ML-HSE06 gives the (110) Sb2S3 surface (C2/m) (from the bulk band edges) an ionisation energy of 5.81 eV.

ML-r2SCAN+U gives the (001) SrMnB2S5 surface (P21/c) (from the bulk band edges) an ionisation energy of 6.03 eV.

ML-r2SCAN+rVV10 gives the (221) K2S2O7 surface (C2/c) an ionisation energy of 7.19 eV.

ML-r²SCAN predicts that BaPdSe (P213) has a mh* of 0.86 m_e.

ML-r2SCAN with HSE06 band edges gives ZrAl3/AlGaAs2(001) (remark: this method failed a lab check) an electron injection barrier of 0.74 eV.

ML-r²SCAN gives YScMg6 (Fm-3m) a ΔHf of -0.05 eV per atom.

ML-HSE06+SOC predicts that ZnTe/In0.1875Al0.75Ga0.0625As0.5Sb0.5, pseudomorphic on InAs(001) (remark: this method failed a lab check) has a conduction band step from the first layer to the second layer of -0.34 eV.

ML-r²SCAN predicts that Sn and Zn on each other's sites in SnZnS2 (Pmc21) (charge: 0) has a close anti-site pair energy of 1.24 eV.

ML-r²SCAN gives Ti4MoLa (C2/m) a bulk elastic modulus of 88 GPa.

an ML model of a dielectric-dependent hybrid+SOC predicts that BaZrxSn1−xO3 (x = 0.5)/BaSnxGe1−xO3 (x = 0.75), pseudomorphic on BaZr0.5Sn0.5O3(001) (remark: this method failed a lab check) has a valence band step from the second layer to the first layer of -0.23 eV.

ML-r²SCAN gives Ti7Ta9Pa9 (P-4n2) an estimated band gap of 0.00 eV.

ML-r2SCAN+U predicts that Li2NiZrO4 (I-4m2) has a mh* of 1.40 m_e.

ML-r2SCAN+rVV10 gives the (110) FeInGaS4 surface (P4122) an ionisation energy of 5.01 eV.

ML-r2SCAN+rVV10 predicts that GaGeBr3 (Cmcm) has an electron effective mass m* of 0.41 m_e.

ML-r²SCAN gives InBrO4 (I41/a) (T = 300 K) a monoisotopic lattice thermal conductivity of 1.99 W/m·K.

ML-r²SCAN gives Na2CdF4 (Fd-3m) an electron effective mass m* of 0.58 m_e.

ML-r2SCAN+rVV10 gives Y3BiO6 (P-1) a ΔHf of -3.26 eV per atom.

ML-r2SCAN+rVV10 with HSE06 band edges predicts that Bi2Se3(0001) [R-3m] on top of Ge(111) [Fd-3m], lattice match 3 has a valence band step from the substrate to the film of -0.74 eV.

ML-r2SCAN+rVV10 with HSE06 band edges predicts that Pbcn Mo2C(010) on P-4m2 AlGaAs2(001) [zincblende (100)] (remark: this method failed a lab check) has an electron injection barrier of 0.95 eV.

ML-r²SCAN gives the (010) surface of Ag4Al5 (Cm) a r²SCAN ΔE_ads(H) of -0.08 eV.

ML-r2SCAN with HSE06's shift gives non-crystalline Ba0.86La0.14O1.07 (remark: a learned potential made the glass; this method failed a lab check) an estimated Tauc band gap of 3.60 eV.

ML-r²SCAN predicts that Cd4ThS6 (Cmcm) (temperature: 300) has a κL (avg., isotopically pure, 300 K, r2SCAN-BTE) of 1.24 W/m·K.

ML-r2SCAN+rVV10 predicts that the monolayer InSe/Ca2N interface has an energy per unit area to separate the interface into unrelaxed slabs of 2.38 J m⁻².

ML-r²SCAN gives amorphous SiO2/HfO2 with an oxide layer of 75% Ba and 25% Ta (remark: a learned potential made the glass; this method failed a lab check; the HfO2 is largely crystalline) a Vth shift of -1.123 V.